Machine-learning estimates, not calculations

According to ML-r2SCAN+rVV10, the ZnGa₂Se₄(100)/Ba₃GeO(010) interface has a work of separation of 0.85 J/m².
According to ML-r2SCAN+rVV10, Pnma ZrPtGe(001) on Pa-3 MgSe2(100) (remark: this method failed a lab check: work of separation) has a work of separation of 1.51 J/m².